{"compound": "tetragonal Ba₂CuSO₆", "space_group": "P4/nmm, No. 129", "method": "ML-r²SCAN and HSE06", "static dielectric constant κ": 14.6}
{"compound": "orthorhombic LuTiPtSeO₆", "space_group": "Pnnm, No. 58", "method": "ML-r²SCAN+U and HSE06", "static dielectric constant κ": 16.5}
{"compound": "hexagonal LuScV₂O₆", "space_group": "P6̄2c, No. 190", "method": "ML-r²SCAN+U, with HSE06's ε∞", "static dielectric constant κ": 19.3}
{"compound": "cubic SGe", "space_group": "P2₁3, No. 198", "method": "ML-r²SCAN0", "static dielectric constant κ": 13.5}